ML-DFT-r2SCAN predicts that the (010) face of LiB<sub>2</sub>Ge<sub>5</sub>N in Imm2 has an ionization potential (IP) of 3.75 eV.